{"formula": "Zr2HfSiO8", "sg": "P-1", "xc": "ML-r2SCAN meta-GGA", "remark": "without LO-TO splitting", "highest Γ-point phonon frequency [cm-1]": 892}